Properties predicted by machine learning:

Rb3GdBi2O6 (rubidium gadolinium bismuth oxide) [C2/m] by ML-r²SCAN -> shear modulus G 36.3 GPa
Sc10Au3Sb3 (scandium gold antimonide) [P-62m] by ML-r²SCAN -> estimated bandgap 0.00 eV